Estimates from a network trained on simulations for real and hypothetical materials (not calculations):

Q: What does ML-DFT (r2SCAN) give for a (110)-oriented AuGa3O6 surface in P-1?
A: The VBM depth below vacuum is 7.19 eV.

Q: What does ML-r2SCAN+rVV10 give for a (101)-oriented Tl2(SH)Cl surface in P21/m?
A: The VBM depth below vacuum is 5.31 eV.

Task: estimate the ML-DFT (r2SCAN) result for the (110) surface of Mg3Ga2As4 in C2/c.
Answer: VBM depth below vacuum 4.64 eV

Task: estimate the ML-DFT (r2SCAN) result for a (11-1)-oriented ScGeNbO6 surface in C2/c.
Answer: VBM depth below vacuum 7.63 eV

Q: What does ML-DFT (r2SCAN) give for a (10-11) slab of aluminum selenate (Al2(SeO4)3) in R-3?
A: The VBM depth below vacuum is 8.30 eV.

Task: estimate the ML-DFT (r2SCAN) result for a (001)-oriented Be2B2O5 surface in Fdd2.
Answer: VBM depth below vacuum 7.68 eV

Task: estimate the ML-DFT (r2SCAN) result for the (010) surface of LiAgHgGeS4 in Pc.
Answer: VBM depth below vacuum 6.13 eV

Task: estimate the ML-DFT (r2SCAN) result for the (0001) surface of CsCu2O3 in R-3m.
Answer: VBM depth below vacuum 2.32 eV

Task: estimate the ML-r2SCAN+rVV10 result for the (201) surface of GaSi4H3Se in P21/m.
Answer: VBM depth below vacuum 5.36 eV

Q: What does ML-DFT (r2SCAN) give for a (010)-oriented Li4VO4F surface in Cc?
A: The VBM depth below vacuum is 6.39 eV.

Task: estimate the ML-DFT (r2SCAN) result for the (11-20) surface of Li2Sc2CO2 in R-3m.
Answer: VBM depth below vacuum 2.91 eV

Q: What does ML-DFT (r2SCAN) give for a (11-20)-oriented RbLa2SbO6 surface in R-3?
A: The VBM depth below vacuum is 5.32 eV.

Task: estimate the ML-r2SCAN+rVV10 result for a (111)-oriented Na2Li4ZrVSbS11 surface in P-4m2.
Answer: VBM depth below vacuum 5.16 eV

Q: What does ML-DFT (r2SCAN) give for a (10-1)-oriented Ca2ZnWO6 surface in P21?
A: The VBM depth below vacuum is 6.40 eV.

Q: What does ML-DFT (r2SCAN) give for a (01-15)-oriented ordered Rb4CCl1.5Br1.5 surface in R-3m?
A: The VBM depth below vacuum is 3.32 eV.

Task: estimate the ML-r2SCAN+rVV10 result for a (100)-oriented AsPF6 surface in P1.
Answer: VBM depth below vacuum 8.36 eV

Task: estimate the ML-DFT (r2SCAN) result for a (121)-oriented ordered Hg0.5Zn0.5Se2C2N2 surface in I-4.
Answer: VBM depth below vacuum 6.42 eV

Task: estimate the ML-r2SCAN+rVV10 result for a (201)-oriented YBiCo2Se5 surface in Cm.
Answer: VBM depth below vacuum 5.19 eV

Q: What does ML-DFT (r2SCAN) give for a (021)-oriented CaYSiN3 surface in Cc?
A: The VBM depth below vacuum is 3.52 eV.

Q: What does ML-r2SCAN+U give for a (001)-oriented Ca2CrSbO6 surface in C2/m?
A: The VBM depth below vacuum is 3.98 eV.

Q: What does ML-DFT (r2SCAN) give for a (0001)-oriented CuZr2N3 surface in R-3m?
A: The VBM depth below vacuum is 4.82 eV.

Q: What does ML-DFT (r2SCAN) give for a (1-10)-oriented H12C6S4N3 surface in P1?
A: The VBM depth below vacuum is 5.17 eV.

Q: What does ML-r2SCAN+rVV10 give for a (100) slab of thallium bismuth telluride (TlBiTe2) in Fd-3m?
A: The VBM depth below vacuum is 4.74 eV.

Task: estimate the ML-DFT (r2SCAN) result for a (100)-oriented CaO3 surface in Aea2.
Answer: VBM depth below vacuum 4.79 eV

Q: What does ML-r2SCAN+rVV10 give for a (310)-oriented C14H8Br2S2 surface in C2/c?
A: The VBM depth below vacuum is 5.48 eV.

Task: estimate the ML-DFT (r2SCAN) result for a (100)-oriented LaSc3O6 surface in Cm.
Answer: VBM depth below vacuum 5.49 eV

Task: estimate the ML-DFT (r2SCAN) result for the (101) surface of YAuO3 in P212121.
Answer: VBM depth below vacuum 5.63 eV

Q: What does ML-DFT (r2SCAN) give for a (001)-oriented Rb2Hg3Te4 surface in Ibam?
A: The VBM depth below vacuum is 3.75 eV.

Q: What does ML-r2SCAN+rVV10 give for a (201)-oriented Cs2KUS4 surface in P2/m?
A: The VBM depth below vacuum is 3.69 eV.

Task: estimate the ML-DFT (r2SCAN) result for a (11-20)-oriented CaAlSbTe surface in P3m1.
Answer: VBM depth below vacuum 4.69 eV

Task: estimate the ML-DFT (r2SCAN) result for the (13-1) surface of Na2HfW2TeO12 in C2/m.
Answer: VBM depth below vacuum 6.78 eV

Task: estimate the ML-r2SCAN+rVV10 result for the (010) surface of YHf2O5Cl in P21/c.
Answer: VBM depth below vacuum 7.78 eV